Estimates for ideal, clean interfaces

Task: estimate the ML-estimated r²SCAN+rVV10 result for cubic ZrN(100) grown on cubic CoSi<sub>2</sub>(111).
Answer: work of separation 2.41 J/m²

Task: estimate the ML-estimated r²SCAN+rVV10 result for body-centered cubic Ta(110) grown on cubic CaSe(100) (remark: this method failed a lab check: work of separation).
Answer: work of separation 1.12 J/m²

Task: estimate the ML-estimated r²SCAN+rVV10 result for Ag(001) on NbC(110) (rock salt structure) (remark: this method has passed no lab check, and failed one on pairs that react).
Answer: work of separation 2.37 J/m²

Q: What does ML-estimated r²SCAN+rVV10 give for I4/mmm WSi2(110) on P-6m2 MoP(10-10)?
A: The work of separation is 2.52 J/m².

Q: What does ML-estimated r²SCAN+rVV10 give for Mg(0001) deposited on YPO<sub>4</sub>(100) (remark: this method failed a lab check: a work of adhesion's change between two substrates)?
A: The work of separation is 0.7 J/m².

Q: What does ML-estimated r²SCAN+rVV10 give for monoclinic LuTaO<sub>4</sub>(010) grown on rhombohedral SmSI(0001)?
A: The work of separation is 0.22 J/m².

Task: estimate the ML-estimated r²SCAN+rVV10 result for body-centered cubic V(110) grown on orthorhombic YAlO<sub>3</sub>(001) (remark: this method failed a lab check: work of separation).
Answer: work of separation 2.34 J/m²

Task: estimate the ML-estimated r²SCAN+rVV10 result for tetragonal PbTiO<sub>3</sub>(100) grown on orthorhombic SrHfO<sub>3</sub>(101).
Answer: work of separation 3.07 J/m²